{"formula": "ZrAl2Ge2", "sg": "Cmcm", "xc": "ML-r²SCAN", "K0 [GPa]": 105}